Throughout this document, values are a machine-learned model's estimates of what the named functional would produce, not calculations or measurements. Some random noise has been added.

ML-predicted DFT (r2SCAN) | the B_Ge substitutional defect at the buried interface of a-Tm₀.₉Zn₀.₁O₁.₄₅-covered Ge (001) (remark: an idealized interface; a learned potential made the glass) | interfacial dopant segregation energy | -3.92 eV
The ML-predicted DFT (r2SCAN) data give the interfacial segregation energy for a single copper interstitial at the interface of LaSi on Ge (001) (remark: an idealized interface) as -1.5 eV.
The table lists the ML-predicted DFT (r2SCAN) interfacial segregation energy for substitutional aluminum on the Si site at the Si (001) face beneath a layer of RhGe (remark: an idealized interface) as -1.8 eV.
As for an extra oxygen atom between lattice sites at the interface of Cu (fcc) on Si (001) (remark: an idealized interface), the interface segregation energy (referenced to the dopant inside the semiconductor, negative if the best interface site attracts it) with ML-predicted DFT (r2SCAN) comes out at -0.2 eV.
We report the ML-predicted DFT (r2SCAN) interfacial segregation energy (energy at the preferred interface site, taking the semiconductor interior as zero) for substitutional nitrogen on the Si site where a-In₀.₉P₀.₁O₁.₆ meets Si (001) (remark: an idealized interface; a learned potential made the glass) as -2.12 eV.
With the ML-predicted DFT (r2SCAN) functional, the bulk-to-interface segregation energy for carbon on a host lattice site at the plane of contact between NiSi₂ and Ge (111) (remark: an idealized interface) works out to 1.07 eV.
Applied to indium at a site normally held by Si at the interface of NbNi₃ on Si (111) (remark: an idealized interface), ML-predicted DFT (r2SCAN) gives the dopant segregation energy (best interface site relative to the semiconductor interior, negative if the interface is preferred) as about -1.21 eV.
Note on the boron-on-Ge substitution in the interfacial region of Au/Ge (001) (remark: an idealized interface): segregation energy (minimum dopant energy over interface sites minus its energy within the semiconductor) with ML-predicted DFT (r2SCAN) is -0.2 eV.
The ML-predicted DFT (r2SCAN) interfacial segregation energy (energy at the preferred interface site, taking the semiconductor interior as zero) for substitutional selenium on the Si site at the boundary between Si (110) and a film of Hf₂Ga₃ (relaxed from COD 1522706) (remark: an idealized interface) is -3.0 eV.
The entry for the chromium interstitial where ScSn₂ meets Si (110) (remark: an idealized interface) records the ML-predicted DFT (r2SCAN) dopant segregation energy (best interface site relative to the semiconductor interior, negative if the interface is preferred) as about -1.6 eV.
The segregation energy (negative when the best interface site is more stable than a site inside the semiconductor) that ML-predicted DFT (r2SCAN) assigns to manganese at an interstitial site where SrSi meets SiGe (110) (remark: an idealized interface) is -1.4 eV.
Modelling an extra chromium atom between lattice sites at the interface between V₃Rh and SiGe (001) (remark: an idealized interface) with ML-predicted DFT (r2SCAN), one finds that the solute segregation energy (energy with the dopant at its preferred interface site less that with it in the semiconductor) is about -3.6 eV.
With exchange and correlation described by ML-predicted DFT (r2SCAN), the bulk-to-interface transfer energy (dopant energy at the best interface site minus that in the semiconductor) for an interface between Yb₃Ge₅ (AlB2 type with ordered vacancies) and Ge (111) containing the W_i defect (remark: an idealized interface) is -1.2 eV.
In this work, the best-site segregation energy (interface minus semiconductor interior) for an interface between Ti₂Pd and Si (110) containing zinc on the Si sublattice (remark: an idealized interface) at the ML-predicted DFT (r2SCAN) level is about -2.3 eV.
Note that the ML-predicted DFT (r2SCAN) best-site segregation energy for the Pd_i defect where BaGe meets Si (111) (remark: an idealized interface) is -1.5 eV.
Within the ML-predicted DFT (r2SCAN) approximation, the segregation energy for oxygen at an interstitial site at the interface of Zr₂Si on SiGe (001) (remark: an idealized interface) takes the value about -2.3 eV.
Density functional theory with ML-predicted DFT (r2SCAN) puts the segregation energy (best interface site versus semiconductor bulk, negative values favour pile-up) for the Pt₂Ga₃ (relaxed from COD 7221119)/Ge (001) heterointerface hosting a single carbon atom replacing Ge (remark: an idealized interface) at -0.3 eV.
As for an interface between K and Si (001) containing a single lithium interstitial (remark: an idealized interface), the bulk-to-interface segregation energy with ML-predicted DFT (r2SCAN) comes out at -0.21 eV.
